formula; space group; case; functional; remark; result
amorphous Si74Ta22Ti4 oxide; -; -; ML-DFT (r2SCAN); a learned potential made the glass; predicted gap with tail states 4.1 eV
BiTaO4; Pnna; Mo on Ta's site; ML-r2SCAN with HSE06 band edges; further charges may be stable; acceptor ionization energy (0/-) 3.5 eV